# Properties predicted by machine learning for materials that may not exist

ML-r2SCAN run on RaGeO₃ in No. 19 finished: orientation-averaged linear expansion coefficient α(300 K) = 12.8 ppm/°C
ML-r2SCAN run on V₃Ge in No. 223 finished: orientation-averaged linear expansion coefficient α(300 K) = 8.1 ppm/°C
ML-r2SCAN run on zinc silicon nitride in No. 33 finished: orientation-averaged linear expansion coefficient α(300 K) = 3.9 ppm/°C
ML-r2SCAN, quasi-harmonic to first order run on Li₄Sr₃C₂N₆ in No. 12 finished: r2SCAN-calculated average linear thermal expansivity at T = 300 K = 18.8 ppm/°C
ML-r2SCAN run on NaCaPt₄ in No. 216 finished: orientation-averaged linear expansion coefficient α(300 K) = 12.4 ppm/°C
ML-r2SCAN run on PdSb₁₈Te₉ in No. 10 finished: orientation-averaged linear expansion coefficient α(300 K) = 14.4 ppm/°C
ML-r2SCAN, quasi-harmonic to first order run on BaV₃O₈ in No. 11 finished: r2SCAN-calculated average linear thermal expansivity at T = 300 K = 9.5 ppm/°C
ML-r2SCAN+U run on Rb₁₆PbTi₁₅O₄₀ in No. 8 finished: orientation-averaged linear expansion coefficient α(300 K) = 11.5 ppm/°C